Surrogate-model predictions

a CsCl-type YbIn(110)/trigonal Co2AlSi2(0001) junction was studied in surrogate r²SCAN+rVV10, where its separation work equals 2.39 J/m2.
the interface between Na(110) and Nb2C(01−11) was studied in surrogate r²SCAN+rVV10 (remark: this method has passed no lab check, and failed one on pairs that react), where its ideal work of separation (W_sep) equals 1.24 J/m2.
Within surrogate r²SCAN+rVV10, a trigonal BaMg2P2(0001)/trigonal BaMg2Sb2(0001) junction is found to have a separation work of 0.86 J/m2.
Within surrogate r²SCAN+rVV10, Pbam Ru5Si3(010) on I4/mcm Co2B(101) is found to have a separation work of 4.22 J/m2.
a cubic RuAl(110)/C40 TaGe2(10-11) junction was studied in surrogate r²SCAN+rVV10, where its separation work equals 3.41 J/m2.
Within surrogate r²SCAN+rVV10, a tetragonal MoO2(100)/tetragonal Mo5Ge3(101) junction is found to have a separation work of 2.44 J/m2.
Within surrogate r²SCAN+rVV10, a rock-salt MgO(100)/cubic ZrOS(100) junction is found to have a separation work of 1.44 J/m2.
Within surrogate r²SCAN+rVV10, a CsCl-type SmRh(100)/tetragonal Zr2Si(001) junction is found to have a separation work of 4.88 J/m2.